Within ML-G0W0 with spin-orbit coupling, ZrAl2Sn4O13 (R-3m) is found to have an estimated electronic band gap of 4.6 eV.
Within ML-GW (G₀W₀@r2SCAN), Ba3V2S8 (C2/c) is found to have an estimated electronic band gap of 2.5 eV.